Estimated by a model fitted to DFT

Fm-3m Rb2TeCl6(110) on Fd-3m Ge(110) by surrogate r2SCAN+rVV10 => ideal work of separation (W_sep) 0.58 J/m²